Properties predicted by machine learning for real and hypothetical materials (not first-principles results)

- BaI6MgNa2 (space group R3, No. 146): ML-hybrid DFT (HSE06) predicted band gap 4.53 eV